Estimated by a model fitted to DFT

We ran estimated r²SCAN+rVV10 on Im-3m Cr(110) on Pm-3m MgPd(110) and found that its work of separation is 3.03 J/m².
When P63mc BeO(10-10) on R-3m RbSmSe2(0001) is calculated with estimated r²SCAN+rVV10, the work of separation is 0.24 J/m².
We ran estimated r²SCAN+rVV10 on I4/mmm Gd2BiO2(101) on Pm-3m CoAl(100) and found that its work of separation is 2.62 J/m².
When hexagonal TiSe(10-10) with an orthorhombic Y<sub>3</sub>Ge<sub>5</sub>(010) overlayer is calculated with estimated r²SCAN+rVV10, the work of separation is 1.13 J/m².
When Pt(111) on VB(101) is calculated with estimated r²SCAN+rVV10 (remark: this method has passed no lab check, and failed one on pairs that react), the work of separation is 4.55 J/m².
We ran estimated r²SCAN+rVV10 on P-3m1 HfTe2(0001) on R-3m ScAlCO(01-12) (remark: this method failed a lab check: work of separation) and found that its work of separation is 0.51 J/m².
We ran estimated r²SCAN+rVV10 on orthorhombic AuSn<sub>4</sub>(110) with a trigonal Ag<sub>2</sub>F(10-10) overlayer and found that its work of separation is 1.35 J/m².
We ran estimated r²SCAN+rVV10 on bcc V(111) with a cubic RuAl(100) overlayer and found that its work of separation is 7.1 J/m².